Estimated by a model fitted to DFT

crystal & theory & remark & W$_{sep}$ [J/m²] \\
\hline
PtSi (101) on a VNi$_3$ (101) substrate & estimated r²SCAN+rVV10 & - & 5.1 \\
Pm-3m Cu3Au(110) on Pm-3m ErMg(111) & estimated r²SCAN+rVV10 & - & 3.2 \\
Ag (100) on a NbAs (101) substrate & estimated r²SCAN+rVV10 & - & 1.95 \\
P6/mmm TaB2(0001) on I4/mmm ZrAl3(101) & estimated r²SCAN+rVV10 & - & 4.13 \\
Ba (110)–LiTaO$_3$ (10$\bar{1}$0) (lithium niobate type) interface & estimated r²SCAN+rVV10 & this method failed a lab check: a work of adhesion's change between two substrates & 1.23 \\
Ni$_2$Ge (100) on a Ta$_2$C (10$\bar{1}$0) substrate & estimated r²SCAN+rVV10 & - & 4.52 \\
Pnma Ni2Ge(100) on I-43d Bi4Ge3O12(100) & estimated r²SCAN+rVV10 & this method failed a lab check: work of separation & 1.14 \\
P6/mmm YSi2(11-20) on P4/mmm CoPt(101) & estimated r²SCAN+rVV10 & - & 3.15 \\
Pm-3m SrTiO3(100) on I4/mcm AgAuF4(100) & estimated r²SCAN+rVV10 & - & 1.07 \\
MnAs (10$\bar{1}$0) on an AuZn (110) substrate & estimated r²SCAN+rVV10 & - & 1.42 \\
TiN (100) on a TaAs$_2$ (20$\bar{1}$) substrate & estimated r²SCAN+rVV10 & - & 1.32 \\
Ni$_3$Sn$_4$ (100) on a RuP$_2$ (010) substrate & estimated r²SCAN+rVV10 & this method failed a lab check: work of separation & 2.92 \\
YPt$_2$ (100) on a Ge (110) substrate & estimated r²SCAN+rVV10 & this method failed a lab check: work of separation & 2.61 \\
CaTi$_2$O$_4$ (001) on a Zr$_3$GeO$_8$ (001) substrate & estimated r²SCAN+rVV10 & this method failed a lab check: work of separation & 2.12 \\
Cu$_2$SnTe$_3$ (010) on a Ta$_4$AlC$_3$ (0001) substrate & estimated r²SCAN+rVV10 & - & 2.29 \\
Ta (111) on a PtS$_2$ (0001) substrate & estimated r²SCAN+rVV10 & this method failed a lab check: work of separation & 3.52 \\
ZrC (100) on a LaCu$_2$ (10$\bar{1}$1) substrate & estimated r²SCAN+rVV10 & - & 1.95 \\
rhombohedral MoS$_2$ (0001) on a CaSe (100) substrate & estimated r²SCAN+rVV10 & - & 0.31 \\
TlI (010) on a BiO$_2$ (11$\bar{1}$) substrate & estimated r²SCAN+rVV10 & - & 0.46 \\
Ca$_2$Ta$_2$O$_7$ (100) on a Sr$_3$SiO (010) substrate & estimated r²SCAN+rVV10 & - & 2.65 \\
CaPtO$_3$ (011) on a RuAl$_2$ (001) substrate & estimated r²SCAN+rVV10 & - & 2.77 \\
ThCu$_2$P$_2$ (0001) on a Ba$_2$ZnBi$_2$ (110) substrate & estimated r²SCAN+rVV10 & - & 0.75 \\
TmMg (110) on a Ca$_3$SiO (001) substrate & estimated r²SCAN+rVV10 & this method failed a lab check: work of separation & 1.21 \\
CuPN$_2$ (100) on a Bi$_2$Te$_2$Se (0001) substrate & estimated r²SCAN+rVV10 & - & 0.58 \\